Crystal, Symmetry, System, Theory, Remark, Result
HoCoC2, Amm2, -, "ML-r2SCAN, quasi-harmonic to first order", -, mean linear thermal expansion coefficient at 300 K from r2SCAN 7.2 ×10⁻⁶ K⁻¹
KTa0.5Nb0.5O3/lead titanate heterostructure (substrate: SrSnO3(001)), -, -, an ML model of a dielectric-dependent hybrid+SOC, this method failed a lab check, VBO (KTa0.5Nb0.5O3 − PbTiO3) -0.96 eV
Y6InSiPd3Pt4, P4/mmm, (103) facet, an ML model of the study of adsorption in HSE06+D4 (starting from r2SCAN's structures), -, HSE06+D4 adsorption energy of hydrogen -0.83 eV
Ta5VC6, C2/m, (100) facet, ML-RPBE, -, RPBE adsorption energy of OOH 2.82 eV
TlCu3Ga6GeSe13, R3, (01-12) facet, ML-r2SCAN+rVV10, -, E_surf 0.50 J/m^2
AlGaAs2(001) with a Nb3Ga2 overlayer, -, -, ML-r2SCAN, -, interface energy 0.95 J/m^2
"amorphous Ge–Si–Se (17 at.% Ge, 36 at.% Si and 47 at.% Se)", -, -, ML-r2SCAN with HSE06's shift, a learned potential made the glass; this method failed a lab check, predicted Tauc bandgap Eg 1.48 eV
ZrB2Mo2CO12, P1, -, ML-r2SCAN+U, -, bulk modulus B 91 GPa
KLi7Co2O6, C2/m, -, ML-HSE06, -, electronic dielectric constant 3.08
RaMgNi2O6, R-3, -, ML-r2SCAN, -, predicted band gap 1.65 eV
MgSeTe (87.5% Te)/Hg0.125Mg0.875Se0.375Te0.625 heterostructure (substrate: CdTe(001)), -, -, ML-HSE06+SOC, this method failed a lab check, CBO (Hg0.125Mg0.875Se0.375Te0.625 − MgSe0.125Te0.875) -0.62 eV
TlBiTe2, R-3m, "(10-14) facet, from the bulk band edges", ML-HSE06, -, ionisation energy 4.71 eV
Al0.6875Ga0.3125As0.375Sb0.625/InAsP (75% P) heterostructure (substrate: GaAs(110)), -, -, ML-HSE06+SOC, this method failed a lab check, CBO (InAs0.25P0.75 − Al0.6875Ga0.3125As0.375Sb0.625) -0.22 eV
SrPS4, P-1, -, ML-r2SCAN and r2SCAN+rVV10, -, electronic dielectric constant 4.46
SiGe (53.125% Ge)/SiGe (9.375% Ge) heterostructure (substrate: Si0.78125Ge0.21875(110)), -, -, ML-HSE06+SOC, this method failed a lab check, VBO (Si0.46875Ge0.53125 − Si0.90625Ge0.09375) 0.42 eV
B5CN4, I-4m2, -, ML-r2SCAN, -, formation enthalpy -0.97 eV atom⁻¹